Q: What does ML-r2SCAN+rVV10 give for a (101̄)-oriented ZnInAlSnN₄ surface (Pc)?
A: The E_vac − E_VBM is 5.33 eV.

Task: estimate the ML-DFT-r2SCAN result for a (010)-oriented Zn₃Al₂S₆ surface (Cm).
Answer: E_vac − E_VBM 6.39 eV

Q: What does ML-r2SCAN+U+rVV10 give for a (001)-oriented Ca₂MgTeO₆ surface (I4/m)?
A: The E_vac − E_VBM is 5.17 eV.

Task: estimate the ML-DFT-r2SCAN result for a (41̄3̄2)-oriented Li₃GdI₃Br₃ surface (R3).
Answer: E_vac − E_VBM 6.85 eV

Q: What does ML-DFT-r2SCAN give for a (100)-oriented In₂CrTeO₆ surface (I4/m)?
A: The E_vac − E_VBM is 4.91 eV.

Q: What does ML-DFT-r2SCAN give for a (101)-oriented Ba₃Sr₆Si₂Sn₄O₂₁ surface (P4̄2₁m)?
A: The E_vac − E_VBM is 4.84 eV.

Task: estimate the ML-r2SCAN+rVV10 result for the (0001) surface of CN (P63/mmc).
Answer: E_vac − E_VBM 6.47 eV

Task: estimate the ML-r2SCAN+rVV10 result for a (201̄)-oriented Si₂ON₂ surface (C2/m).
Answer: E_vac − E_VBM 7.44 eV

Task: estimate the ML-DFT-r2SCAN result for a (112̄)-oriented Fe₂HfF₆ surface (P2₁).
Answer: E_vac − E_VBM 3.97 eV

Q: What does ML-r2SCAN+rVV10 give for the (201) surface of Mg2ZrS4 (Cmmm)?
A: The E_vac − E_VBM is 6.12 eV.

Task: estimate the ML-DFT-PBEsol result for a (101̄)-oriented Sr₄ScGa₂AlO₁₀ surface (P2₁/c).
Answer: E_vac − E_VBM 5.03 eV

Task: estimate the ML-r2SCAN+rVV10 result for a (012̄)-oriented Cs₂AlScSe₄ surface (P1).
Answer: E_vac − E_VBM 4.62 eV